Machine-learning estimates, not calculations

Formula & Symmetry & System & Functional & Result \\
\hline
zinc-blende GaAs & F-43m & As on Ga's site next to interstitial vanadium (V, which isn't a vacancy) & surrogate DFT-HSE06 & binding energy (positive if they attract) (Fermi level at the conduction band's bottom) 1 eV \\
Si & - & Pd–S defect pair (Pd$_\text{Si}$–S$_\text{Si}$) & surrogate DFT-HSE06 & binding energy (positive if they attract) (Fermi level at the conduction band's bottom) 1.48 eV \\
GaN & - & Sc–N defect pair (Sc$_\text{Ga}$–N$_\text{i}$) & ML-estimated DFT-HSE06 & binding energy (positive if they attract) (Sc_Ga(0) + N_i(+1) → Sc_Ga–N_i(+1)) 0.21 eV \\
wurtzite AlN & P63mc & B on Al's site next to Sr on Al's site & surrogate DFT-HSE06 & binding energy (positive if they attract) (B_Al(+1) + Sr_Al(+1) → B_Al–Sr_Al(+2)) 0.69 eV \\